These calculated values have been blurred a little, so none is exact

With approximate HSE, we obtain for a complex of a sulfur dopant on an oxygen site and a hafnium dopant on a silicon site in alpha-quartz SiO2 [P3_221] (remark: Hf_Si–S_O(+3) may not be converged; S_O(+2) may not be converged; the host may rearrange around S_O(+2)) an association energy (energy released on pairing) for Hf_Si^{×} + S_O^{••} + h⁺ -> (Hf_Si–S_O)^{•••} of 2.48 eV.

With approximate r²SCAN, we obtain for In migration by the interstitial mechanism in CdTe [F-43m] (zinc-blende, charge +3) (remark: In r2SCAN a form with the displaced host atom further from the guest, or the host further rearranged, lies up to 0.6 eV below the lowest compact form) a 3D migration energy barrier E_m of 0.64 eV.

Calculations on Al migration by the interstitial mechanism in BN [P63/mmc] (hexagonal, charge +1) with approximate HSE yield a 2D migration barrier in the (0 0 1) plane of 0.78 eV.

With approximate HSE, we obtain for a complex of a nitrogen dopant on a sulfur site and a molybdenum dopant on a tungsten site in 2H-WS2 an E(0/-) - E_VBM of 0.25 eV.

With approximate HSE, we obtain for a complex of a fluorine dopant on an oxygen site and a carbon dopant on an oxygen site in α-Al2O3 [R-3c] an association energy (energy released on pairing) for C_O^{•} + F_O^{•} -> (C_O–F_O)^{••} of -0.23 eV.

With approximate HSE, we obtain for a complex of a zinc dopant on a gallium site and an aluminum dopant on a gallium site in beta-Ga2O3 [C2/m] an E(0/-) - E_VBM of 1.46 eV.

Calculations on a complex of a germanium-site vacancy and a fluorine dopant on an oxygen site in tetragonal GeO2 with approximate HSE (remark: F_O–v_Ge(+1) can rearrange into a lower defect; the host may rearrange around F_O–v_Ge(+1); F_O–v_Ge can rearrange into a lower defect; v_Ge(0) can rearrange into a lower defect; the host may rearrange around v_Ge(0); v_Ge can rearrange into a lower defect) yield an association energy (energy released on pairing) for F_O^{•} + V_Ge^{×} -> (F_O–V_Ge)^{•} of 1.65 eV.

With approximate HSE, we obtain for Mg on Al's site next to a vacancy of Al in rhombohedral LaAlO3 [R-3c] (remark: the host may rearrange around Mg_Al–v_Al(0)) an E_CBM - E(0/2-) of 4.06 eV.

With approximate HSE, we obtain for a complex of a silicon-site vacancy and a fluorine dopant on an oxygen site in zircon (ZrSiO4) (remark: F_O–v_Si can rearrange into a lower defect; v_Si can rearrange into a lower defect) an association energy (energy released on pairing) for F_O^{•} + V_Si′′′′ -> (F_O–V_Si)′′′ of 3.09 eV.

With approximate HSE, we obtain for a complex of a phosphorus-site vacancy and a silicon dopant on an indium site in zincblende InP [F-43m] an E(2+/+) - E_VBM of 0.82 eV.

Calculations on a complex of a hafnium dopant on a zirconium site and a germanium dopant on a zirconium site in monoclinic ZrO2 [P2_1/c] with approximate HSE yield an E(+/0) - E_VBM of 1 eV.

Calculations on a complex of a silicon-site vacancy and a boron dopant on a silicon site in 4H-SiC with approximate HSE (remark: B_Si–v_Si(-4) may not be converged; B_Si–v_Si can rearrange into a lower defect) yield an E(3-/4-) - E_VBM of 3.77 eV.

Calculations on a complex of a fluorine dopant on a nitrogen site and a cadmium dopant on a gallium site in hexagonal GaN with approximate HSE yield an association energy (energy released on pairing) for neutral defects of 2.67 eV.

Calculations on diffusion of arsenic-site selenium via arsenic vacancies in zincblende GaAs (doubly positive) with approximate HSE (remark: The guest and the vacancy have formal charges of one sign, so they may repel, and be kept together only by the definition) yield a 3D migration energy barrier E_m of 2.65 eV.

With approximate HSE, we obtain for a complex of a hydrogen interstitial and a nitrogen dopant on an oxygen site in hexagonal La2O3 [P-3m1] (remark: the host may rearrange around N_O–H_i(+2)) an E(2+/0) - E_VBM of 1.57 eV.

Calculations on migration of the titanium interstitial in garnet Y3Al5O12 (doubly positive, unpaired electrons: 2) with approximate r²SCAN yield a 3D migration energy barrier E_m of 0.73 eV.

With approximate HSE, we obtain for a complex of a hydrogen interstitial and a silicon dopant on a hafnium site in HfZrO4 [Pc] (ordered alloy) an association energy (energy released on pairing) for Si_Hf^{×} + H_i′ -> (Si_Hf–H_i)′ of 1.34 eV.

Calculations on a complex of a boron dopant on a silicon site and an aluminum dopant on a silicon site in Si2N2O [Cmc2_1] with approximate HSE yield an E_CBM - E(+/0) of 7.06 eV.

With approximate HSE, we obtain for Be on Ga's site next to Zn on Ga's site in CuAu-I ordered InGaAs2 [P-4m2] (an ordered alloy) an association energy (energy released on pairing) for Be_Ga′ + Zn_Ga′ -> (Be_Ga–Zn_Ga)′′ of -0.55 eV.

With approximate HSE, we obtain for In on Hf's site next to interstitial F in monoclinic HfO2 [P21/c] (remark: In_Hf–F_i(0) can rearrange into a lower defect; the host may rearrange around In_Hf–F_i(0); In_Hf–F_i can rearrange into a lower defect) an E(0/2-) - E_VBM of 1.79 eV.

With approximate r²SCAN, we obtain for diffusion of nitrogen-site carbon via nitrogen vacancies in β-Si3N4 (net charge 0) (remark: In r2SCAN a form with the empty site further from the guest, or the host further rearranged, lies up to 0.4 eV below the lowest compact form; The program warned of excitonic_instability at the lowest form or on the highest hop, so an electronic state may not be the lowest; At the highest saddle the closed shell isn't the lowest electronic state) an energy barrier for migration in at least the [0 0 1] direction of 4.96 eV.

With approximate HSE, we obtain for migration of the tin interstitial in diamond-cubic Ge (net charge 0) (remark: The lowest form's or the saddle's largest moves, in the smaller cell and then in HSE06, add up to over 0.8 Å, so HSE06's value is less sure) a 3D migration energy barrier E_m of 0.84 eV.

With approximate HSE, we obtain for a complex of a tellurium-site vacancy and a chlorine dopant on a tellurium site in cubic ZnTe (remark: the host may rearrange around Cl_Te–v_Te(+1)) an E(3+/+) - E_VBM of 0.66 eV.

With approximate r²SCAN, we obtain for diffusion of oxygen-site fluorine via oxygen vacancies in wurtzite ZnO (triply positive) (remark: The guest and the vacancy have formal charges of one sign, so they may repel, and be kept together only by the definition; The lowest form's or the saddle's largest moves, in the smaller cell and then in HSE06, add up to over 0.8 Å, so HSE06's value is less sure) a 2D migration barrier in the (0 0 1) plane of 1.58 eV.